Estimates, from a fitted model

For each compound: ML-estimated Debye temperature [K]; ML-estimated thermal conductivity λ [W/(cm K)]; ML-estimated enthalpy of formation [eV/atom]; ML-estimated volume per atom [Å³]; ML-estimated linear thermal expansivity [ppm/°C]
Nd4NiSn | 186 0.008 -0.49 28.3 13.9
Te2O | 182 0.025 -0.54 23.7 19.2
GdB2Br2 | 238 0.063 -1.3 20.0 15.5
Al16 Pd7 Ti6 (Fm-3m) | 437 0.14 -0.68 15.47 12.6
Pt0.61Sr0.39Pd3P | 233 0.16 -0.61 15.46 13.1
Rh0.85Sb0.15 (Fm-3m) | 356 0.27 -0.16 14.73 9.5
O1 Pd1 Sb1 | 273 0.16 -0.9 15.85 11.2
Mg3Cs9Fe4F27 | 281 0.018 -3.1 16.98 20.0
Au2 Eu1 Ge1 | 150 0.14 -0.63 21.3 17.9
Co3 Pb2 (P6_3/mmc) | 224 0.079 0.15 16.06 16.7
TaSe1.5S0.5 | 203 0.070 -1.0 21.3 11.1
Fe3 Hf6 Ir1 Ti4 W14 | 309 0.16 -0.18 16.47 6.8
Hg1 Sb1 | 140 0.035 0.01 28.2 15.2
P1 Pt1 | 266 0.20 -0.57 15.71 8.5
Co1 Ir2 | 400 0.72 0.02 13.24 8.7
NaCd0.97Mg0.03As | 229 0.015 -0.46 23.2 25.1